Estimates for ideal, clean interfaces

LaMg(111) [Pm-3m]/CuAl₂(211) [I4/mcm] interface by estimated r2SCAN+rVV10 -> work of separation 2.35 J/m²
HfSi₂(010) [Cmcm]/GeS(100) [Pnma] interface by estimated r2SCAN+rVV10 (remark: this method failed a lab check: work of separation) -> work of separation 1.91 J/m²
MnAs(10-10) [P6₃/mmc]/NiS(11-20) [R3m] interface by estimated r2SCAN+rVV10 -> work of separation 1.28 J/m²
LiPb(11-20) [R-3m]/Ba₂ZnN₂(001) [I4/mmm] interface by estimated r2SCAN+rVV10 (remark: this method failed a lab check: work of separation) -> work of separation 0.68 J/m²
Pm-3m LaPd3(111) on Fm-3m CeO2(111) by estimated r2SCAN+rVV10 (remark: this method failed a lab check: work of separation) -> work of separation 1.31 J/m²
P41212 Ti5Si4(001) on Pm-3m HoRh(110) by estimated r2SCAN+rVV10 -> work of separation 3.02 J/m²
Ni₃Sn₄(001) [C2/m]/Zn₂SnO₄(101) [Imma] [spinel (111)] interface by estimated r2SCAN+rVV10 (remark: this method failed a lab check: work of separation) -> work of separation 1.26 J/m²
Pt(100) [Fm-3m]/Te₂SO₇(010) [Pmn2₁] interface by estimated r2SCAN+rVV10 (remark: this method failed a lab check: work of separation) -> work of separation 0.32 J/m²
TiAl(101) [P4/mmm]/Ni₂B(101) [I4/mcm] interface by estimated r2SCAN+rVV10 -> work of separation 4.51 J/m²
Im-3m Cs(100) on Ia-3 Mg3P2(100) by estimated r2SCAN+rVV10 (remark: this method failed a lab check: work of separation) -> work of separation 0.94 J/m²
Pnma LaInO3(100) on Pnnm RuSb2(010) by estimated r2SCAN+rVV10 -> work of separation 1.01 J/m²
Zr₂Ni(101) [I4/mcm]/YbHg(100) [Pm-3m] interface by estimated r2SCAN+rVV10 -> work of separation 2.61 J/m²